Estimates for ideal, clean interfaces

Crystal  Theory  Remark  Work of separation [J/m²]
film of TiTc (110) on FePd (001)  estimated r2SCAN+rVV10  -  5.1
interface between Cu (001) and MoC (10−10) (tungsten carbide structure)  estimated r2SCAN+rVV10  this method has passed no lab check, and failed one on pairs that react  3.8
Pm-3m NbIr3(100) on F-43m GaAs(110)  estimated r2SCAN+rVV10  this method failed a lab check: work of separation  3.1
film of Pt (110) on CuInSe<sub>2</sub> (110)  estimated r2SCAN+rVV10  this method failed a lab check: work of separation  2.4
film of CoGa (110) on cubic La (100)  estimated r2SCAN+rVV10  -  2.8
film of Sc<sub>3</sub>InN (100) on Nb<sub>4</sub>N<sub>5</sub> (001)  estimated r2SCAN+rVV10  -  4.1
Pm-3m HfIr3(111) on Fm-3m Rh(111)  estimated r2SCAN+rVV10  -  6
film of β-MoTe<sub>2</sub> (001) on LaMg<sub>2</sub> (111)  estimated r2SCAN+rVV10  -  1.5
I4/mmm Mn2Au(001) on Pm-3m YPd3(110)  estimated r2SCAN+rVV10  -  3.3
film of NiSb<sub>2</sub> (010) on Ti<sub>2</sub>AlC (0001)  estimated r2SCAN+rVV10  -  3
film of tetragonal MoO<sub>2</sub> (001) on BaCl<sub>2</sub> (100)  estimated r2SCAN+rVV10  this method failed a lab check: work of separation  0.8
film of LaZn (110) on TiB<sub>2</sub> (10-12)  estimated r2SCAN+rVV10  -  3.2